Machine-learning estimates, not calculations

With ML-predicted r2SCAN, we obtain for As migration by the interstitial mechanism in In2O3 [Ia-3] (bixbyite, charge +1) a migration barrier of 1.12 eV.
With ML-estimated r2SCAN, we obtain for interstitial Zr (Zr_i) diffusion in rutile O2Ti (q=+2) a migration barrier of 1.71 eV.
With ML-r2SCAN, we obtain for interstitial As (As_i) diffusion in 3C-CSi (q=-1) a migration barrier of 1.79 eV.
Calculations on interstitial Cr (Cr_i) diffusion in diamond-cubic Si (q=+1) with ML-estimated r2SCAN yield a migration barrier of 0.73 eV.